Machine-learning estimates, not calculations

Compound	Functional	Remark	Work of separation W_sep [J m-2]
NaH(100) [Fm-3m]/Mg₃Sb₂(0001) [P-3m1] junction	ML-estimated r2SCAN+rVV10	-	0.6
VB(010) [Cmcm]/Pm(0001) [P6₃/mmc] junction	ML-estimated r2SCAN+rVV10	-	3.5
MoP₂(010) [Cmc2₁]/CaZn₂P₂(10-11) [P-3m1] junction	ML-estimated r2SCAN+rVV10	this method failed a lab check: work of separation	0.7
PtTe₂(0001) [P-3m1]/Ti₆O(10-10) [P-31c] junction	ML-estimated r2SCAN+rVV10	-	2.6